Predictions of a model fitted to DFT for possibly hypothetical materials (not simulated directly):

| Crystal | Symmetry | Method | ω_max [cm⁻¹] |
|---|---|---|---|
| V3ON | R-3 | ML-DFT-r2SCAN | 674 |
| N | Pmna | ML-r²SCAN+rVV10 | 2609 |
| SrAg2P4S12 | P4/nbm | ML-DFT-r2SCAN | 637 |
| Cs2WBr6 | C2/m | ML-r²SCAN+U+rVV10 | 229 |
| RbLiS | P4/nmm | ML-DFT-r2SCAN | 414 |
| LiMnO4 | Cmcm | ML-DFT-r2SCAN | 1073 |
| Pr2Ca2O3Se2 | I4/mmm | ML-DFT-r2SCAN | 606 |
| LiScS2 | Pnma | ML-DFT-r2SCAN | 454 |